Neither calculated nor measured, every value below is a machine-learned model's estimate of what the named method would find. Some random noise has been added.

Note that the ML-r2SCAN relaxed work of separation (cost per unit area of detaching the film, with the impurity on the more favourable face) for the Au(111)/baryte-structured BaSO4(100) junction incorporating C at a dose of 3.5e14 cm^-2 (remark: not checked against measurements) is 0.1 J m⁻².
The binding energy Eb (neutral pair from neutral constituents, energy cost of separating the pair) obtained with ML-HSE06 for the Ta_Ge–V_O center in rutile GeO2 is -1.0 eV.
The ML-HSE06 number for the binding energy (positive if they attract) (between neutral defects) of Sn_Si-F_i in zinc-blende Si0.5Ge0.5 (alloy in an ordered configuration) is 0.52 eV.
If ML-HSE06 is used for Bi_Sr–H_i in tetragonal SrTiO3 (I4/mcm), the resulting binding energy (positive if they attract) (between neutral defects) is about 0.7 eV.
Estimated relaxed work of separation (impurity left on the energetically preferred surface) for rhenium diboride-structured ReB2(11-20) covered first with 12.5 atoms/nm² of F and then with Ca(001) (remark: this method has passed no lab check, and failed one on pairs that react) (ML-r²SCAN+rVV10): 2.8 J m⁻².
[ML-r²SCAN+rVV10] The relaxed work of adhesion for Pd(111) bonded to In2O3(11-20) (corundum type) with F at an areal density of 6.5 nm^-2 in between (remark: this method failed a lab check: a work of adhesion's change between two substrates) is 1.9 J m⁻².
The interfacial segregation energy (energy at the preferred interface site, taking the semiconductor interior as zero) for the N_i defect at the boundary between Si(111) and a film of CaGe2 (remark: an idealized interface), according to ML-r2SCAN, is -2.3 eV.
Checked the ML-HSE06 E_bind (energy cost of separating the pair) for neutral defects for Al on Si's site next to P on O's site in ZrSiO4 (I41/amd) and got about 1.4 eV.
According to ML-r2SCAN, the solute segregation energy (energy with the dopant at its preferred interface site less that with it in the semiconductor) for a single vanadium interstitial located at the Si(110)/Zr3Au boundary (remark: an idealized interface) equals about -2.3 eV.
Estimated binding energy Eb (neutral defects, isolated defects minus complex) for the (C_S + Nbᵢ) complex in molybdenite (molybdenum disulphide) (P6₃/mmc) (ML-HSE06): 3.02 eV.
ML-HSE06 predicts the binding energy (neutral defects, positive = bound) for the B-Al pair (B_i–Al_Sn) in α-OSn to be -0.2 eV.
Within ML-r²SCAN+rVV10, the relaxed separation energy per unit area for Pt(111) on Ga2O3(100) (β-gallia type) with 2.8 atoms/nm² of Mn between them (remark: this method failed a lab check: a work of adhesion's change between two substrates) comes to about 1.3 J m⁻².
